formula & symmetry & case & method & surface energy γ [J/m2] \\
\hline
cubic PdY$_{3}$(211) slab & Fm$\bar{3}$m & - & ML-r²SCAN & 1.06 \\
monoclinic beryllium azide(100) slab & C2 & - & ML-r²SCAN & 0.18 \\
rhombohedral FeHf$_{2}$Ge$_{3}$(11$\bar{2}$3) slab & R$\bar{3}$m & - & ML-r²SCAN & 1.28 \\
hexagonal In$_{6}$V$_{2}$Nb$_{4}$C$_{3}$(10$\bar{1}$0) slab & P6$_{3}$/mmc & - & ML-r2SCAN+rVV10 & 1.65 \\
orthorhombic NaSb$_{2}$Te$_{2}$(015) slab & Immm & - & ML-r2SCAN+rVV10 & 0.31 \\
monoclinic NbTaO$_{5}$(010) slab & Cc & - & ML-r²SCAN & 1.09 \\
monoclinic Mn$_{2}$Zr(11$\bar{2}$) slab & C2/m & - & ML-r²SCAN & 1.93 \\
tetragonal MgRh$_{3}$W$_{2}$(101) slab & P4/mmm & - & ML-r²SCAN & 2.63 \\
SrFePoO6 & C2 & (111) surface & ML-r²SCAN & 0.63 \\
triclinic CsLa$_{3}$H$_{2}$CBr$_{4}$(1$\bar{1}$1) slab & P$\bar{1}$ & - & ML-r²SCAN & 0.22 \\
Ca3Ga2Cu9Te13 & Pmn21 & (210) surface & ML-r2SCAN+rVV10 & 0.48 \\
BiSn4PTe4 & R3m & (11-20) surface & ML-r²SCAN & 0.30 \\
orthorhombic gallia(001) slab & Pnma & - & ML-r²SCAN & 0.91 \\
monoclinic In$_{6}$Al$_{3}$Sc$_{2}$Mg$_{5}$(11$\bar{2}$) slab & Cm & - & ML-r²SCAN & 0.73 \\
triclinic MgB$_{9}$O$_{16}$H$_{3}$(210) slab & P1 & - & ML-r²SCAN & 0.65 \\
orthorhombic BiHf$_{2}$(010) slab & Pbcn & - & ML-r²SCAN & 1.07 \\
monoclinic P$_{4}$H$_{8}$(021) slab & C2/c & - & ML-r2SCAN+rVV10 & 0.22 \\
tetragonal GaRuCo$_{2}$C(101) slab & P4/mmm & - & ML-r²SCAN & 1.97 \\
Hf2TaBi & P4/nmm & (112) surface & ML-r2SCAN+rVV10 & 1.33 \\
Ca2Ru15Ga2 & R-3m & (10-11) surface & ML-r²SCAN & 1.96 \\
monoclinic Ta$_{8}$Hf(010) slab & C2/m & - & ML-r²SCAN & 2.43 \\
orthorhombic Ir$_{3}$La$_{2}$Si$_{5}$(031) slab & Ibam & - & ML-r²SCAN & 1.50 \\
tetragonal ScYGe(118) slab & I4/mmm & - & ML-r²SCAN & 1.31 \\
tetragonal Sc$_{6}$Sb$_{2}$SBr$_{6}$(102) slab & P4mm & - & ML-r²SCAN & 0.28 \\
Ti6Co16Si7 & Fm-3m & (331) surface & ML-r²SCAN & 2.52 \\
Sc2WO6 & Ccce & (001) surface & ML-r²SCAN & 1.13 \\
MnNi5Sn3 & P63/mcm & (10-10) surface & ML-r²SCAN & 1.14 \\
Pb4Te2SeS & P2/m & (111) surface & ML-r2SCAN+rVV10 & 0.37 \\
tetragonal SiRu$_{3}$Se$_{3}$S$_{2}$O$_{3}$(130) slab & I4 & - & ML-r2SCAN+rVV10 & 1.17 \\
tetragonal Zn$_{12}$Mg$_{3}$SrSe$_{16}$(001) slab & I$\bar{4}$m2 & - & ML-r²SCAN & 0.54 \\
triclinic TcFe$_{3}$C$_{4}$(03$\bar{1}$) slab & P1 & - & ML-r²SCAN & 1.91 \\
MgVN2 & P63/mmc & (10-11) surface & ML-r²SCAN & 1.98 \\